Approximate values: calculated results with some random noise added.

Approximate DFT (r2SCAN) | boron sitting on gallium or indium sites where the In0.5Ga0.5As layer meets the underlying InP(001) (0.72×10¹⁴ per cm²) | E(solute at interface) − E(solute in bulk In0.5Ga0.5As) | -0.3 eV
Using approximate DFT (r2SCAN), we find that the E(solute at interface) − E(solute in bulk AlN) for tin sitting on aluminum or gallium sites where the AlN layer meets the underlying GaN(0001) (2.85×10¹⁴ per cm²) is -0.36 eV.
In approximate r2SCAN+rVV10 with HSE06 band edges, the n-type Schottky barrier height associated with Sb(0001) on ZrO2(−111) (baddeleyite structure) is 1.5 eV.
Evaluating the three-dimensional migration energy for Cl_i migration in rhombohedral lanthanum aluminate (R-3c, rhombohedral, q = -1) (remark: The lowest form's or the saddle's largest moves, in the smaller cell and then in HSE06, add up to over 0.8 Å, so HSE06's value is less sure) with approximate hybrid DFT (HSE06) gives 0.6 eV.
Approximate DFT (r2SCAN) | a solid solution of phosphorus in iridium at a temperature of 800 K | ΔG_seg at grain boundaries | -1.72 eV
